Surrogate-model predictions

surrogate HSE06 run on Ga2O3, W interstitial with charge +4, β-phase finished: long-range migration barrier = 1.56 eV
ML-r2SCAN run on CaF2 in Fm-3m, migration of interstitial O, fluorite-type, charge +2 finished: kinetic barrier to long-range diffusion = 1.27 eV
ML-r2SCAN run on Y2O3, Mn substituting Y and migrating via a Y vacancy, q = +1, bixbyite finished: energy barrier for diffusion (excluding formation) = 2.74 eV
ML-r2SCAN run on CdTe in F-43m, N migration by the interstitial mechanism, zinc-blende, charge +1 finished: long-range migration barrier = 0.83 eV